Estimates, from a fitted model

# ML-estimated band gap [eV]; ML-estimated volume per atom [Å³]; ML-estimated highest optical mode frequency [meV]; ML-estimated formation enthalpy [eV/at.]; ML-estimated bulk modulus [GPa]
Fe0.3Mn0.7S, 1.9 19.30 43 -0.86 61
In0.9Ga0.1As0.8P0.2, 0.69 26.9 39 -0.31 62
InCuSiSe4 (I-4), 2.0 24.2 52 -0.55 43
AgInSe1.9S0.1, 1.3 27.0 34 -0.47 45
AgS3, 2.3 21.6 62 -0.04 23
SnBr0.12Cl1.88, 3.8 27.0 32 -1.11 25
Na1.95Cs0.05Te, 2.4 32.7 21 -1.07 20
Ge0.07Pb0.93Se, 0.23 28.4 6.3 -0.48 51
Cu0.02Na0.98GaO2, 4.0 13.15 89 -2.17 78
Co4O3 (#141), 1.8 10.19 68 -1.04 170
BiRbP2S6, 2.3 24.9 72 -0.61 22
Bi2Se2.95Te0.05, 0.38 28.5 22 -0.28 40
TlKO2, 2.5 15.71 54 -1.21 80
CsAsS2, 2.6 31.7 49 -0.77 13
La2S2O, 3.1 22.3 52 -3.02 80
Rb0.95K0.05Ge (C2/c), 1.4 36.3 35 -0.26 14
H6P5Sn2O, 2.1 16.57 260 -0.19 15
LaRbGeS4, 3.4 27.2 52 -1.53 24
Sr0.3Pb2.7O4, 2.1 17.04 70 -1.25 61
ClRe3Te4 (#2), 0.9 26.1 38 -0.30 29
In0.4Pr0.6S2, 1.9 22.1 46 -1.48 67
Sn5GaBa6K5, 0.48 41.1 24 -0.57 21
GaTbBa2O5, 4.7 16.53 87 -3.10 100
Li0.495Na0.005GePb1.75S4, 2.0 24.0 58 -0.60 35